Machine-learning estimates for real and hypothetical materials (not first-principles results):

Within ML-r²SCAN+U and PBEsol+U, KMn3O6 in C2/m is found to have a static dielectric constant of 11.1.
Within ML-HSE06, TlH3O6 in P-1 is found to have a static dielectric constant of 6.8.
Within ML-r²SCANh, RbNbS5 in P21/c is found to have a static dielectric constant of 8.6.
Within ML-r²SCAN+U and HSE06, Ti$_2$WO$_6$ in #60 is found to have a static dielectric constant of 51.0.
strontium cerate in #74 was studied in ML-r2SCAN, where its static dielectric constant equals 28.6.
Within ML-r2SCAN, Ho$_3$MnSbS$_7$ in #173 is found to have a static dielectric constant of 21.2.
Within ML-r2SCAN, Mg$_3$W$_2$Mo$_3$N$_{10}$ in #194 is found to have a static dielectric constant of 16.6.
Zn75In4Cr25N104 in P1 was studied in ML-r2SCAN, where its static dielectric constant equals 16.1.
Within ML-r2SCAN, Na$_2$SrNb$_2$O$_7$ in #82 is found to have a static dielectric constant of 57.1.
MgBe$_9$Zn$_2$Te$_4$Se$_8$ in #215 was studied in ML-r2SCAN, where its static dielectric constant equals 8.3.
Within ML-r2SCAN, MgAl2GeN4 in Pmn21 is found to have a static dielectric constant of 8.4.
Within ML-r²SCAN+U and HSE06, Mg$_3$ScFeMo$_6$O$_{15}$ in #35 is found to have a static dielectric constant of 11.0.
Within ML-r²SCAN and r²SCAN+rVV10, Co$_4$BiSb$_3$Se$_{12}$ in #62 is found to have a static dielectric constant of 36.5.
Within ML-r²SCAN and r²SCAN+rVV10, AlAg$_3$B$_2$Te$_3$SeS$_2$ in #123 is found to have a static dielectric constant of 10.3.
Within ML-r²SCAN+U, La2TlMo2RhO12 in P1 is found to have a static dielectric constant of 21.4.
SrCa$_2$(PO$_4$)$_2$ in #166 was studied in ML-r²SCAN+U and HSE06, where its static dielectric constant equals 18.3.
Within ML-r2SCAN, Li14Mn2S9 in P-3 is found to have a static dielectric constant of 8.9.
Within ML-r²SCANh, kesterite Ag$_2$ZnSiSe$_4$ is found to have a static dielectric constant of 9.2.
AgScSe$_2$ in #164 was studied in ML-r²SCAN and r²SCAN+rVV10, where its static dielectric constant equals 22.2.
Within ML-r2SCAN, Sr$_3$W$_2$O$_9$ in #55 is found to have a static dielectric constant of 32.4.
Within ML-r2SCAN, ordered Ba$_{0.5}$Ca$_{0.5}$MoO$_4$ in #119 is found to have a static dielectric constant of 8.8.
MgSnAsP in #9 was studied in ML-HSEsol, where its static dielectric constant equals 10.8.
Within ML-r²SCAN+U and HSE06, Rb$_2$Co(SeO$_4$)$_2$·2H$_2$O in #2 is found to have a static dielectric constant of 5.93.
tellurium trioxide in #62 was studied in ML-r2SCAN, where its static dielectric constant equals 12.6.
Y$_2$ZnS$_4$ in #62 was studied in ML-r²SCAN and r²SCAN+rVV10, where its static dielectric constant equals 12.6.
Bi$_2$FeO$_6$ in #146 was studied in ML-r²SCANh, where its static dielectric constant equals 24.8.
ordered GeSe$_{0.5}$S$_{1.5}$ in #8 was studied in ML-r²SCAN and r²SCAN+rVV10, where its static dielectric constant equals 6.07.
Sr(NH$_3$)$_2$Br$_2$ in #58 was studied in ML-r²SCAN and r²SCAN+rVV10, where its static dielectric constant equals 5.89.
Within ML-r2SCAN, SrO$_3$ in #41 is found to have a static dielectric constant of 8.9.
Hf(HPO3)2 in P-3m1 was studied in ML-r²SCAN and r²SCAN+rVV10, where its static dielectric constant equals 7.0.
CaAs$_2$O$_6$ in #162 was studied in ML-r2SCAN, where its static dielectric constant equals 9.5.
Within ML-r²SCAN and r²SCAN+rVV10, KRb3Pd2S6 in P1 is found to have a static dielectric constant of 8.7.